Estimates, from a fitted model

For each compound: ML-estimated shear modulus [GPa]; ML-estimated formation enthalpy per atom [eV/atom]; ML-estimated Debye temperature [K]; ML-estimated atomic volume Ω [Å³]; ML-estimated thermal conductivity k [W/(cm K)]
TlCdCrSe3 19.7 -0.61 180 24 0.0064
KBaF3 19.4 -3.67 280 20 0.0242
B2AlFe 131 -0.31 790 9.0 0.188
Cs3Ag3P2 9.0 -0.36 140 31 0.0076
TaPd0.1Pt2.9 107 -0.64 280 15.3 0.201
SMoV 82 -0.70 400 14.5 0.091
LaNi3Si3 68 -0.69 430 15.2 0.235
NiRu7 164 0.02 520 13.3 0.70
ZrS1.5O1.5 (#11) 40.3 -2.49 380 16.0 0.057
Hf0.8Zr0.2O2 103 -3.87 490 11.4 0.0445
Cs2Ge3 9.7 -0.27 150 36 0.0082
SrNiSb2O7 62 -1.93 410 12.4 0.0262
Cs8ZrW6O24 17.4 -2.45 210 19.4 0.0102
Nb2SiC 116 -0.61 510 13.6 0.308
Zn2Cd2SiHg2O8 30.3 -1.55 260 13.4 0.0183
Zr2Dy2O7 92 -3.83 520 13.1 0.0194
Al(FeCu)2 55 -0.08 370 12.5 0.250
CoSn1.76Ge0.24 61 -0.11 310 18.1 0.294
SrMn(SiO3)2 54 -3.07 500 12.3 0.0293
HoMg2 25.2 -0.11 280 26 0.181
InS2 23.4 -0.58 250 22 0.0235
ZrCoMo (#194) 54 -0.23 320 16.0 0.154
Ir13Zr 195 -0.18 380 14.6 0.57
Ti3Si0.94Ge0.06C2 142 -0.90 780 12.0 0.370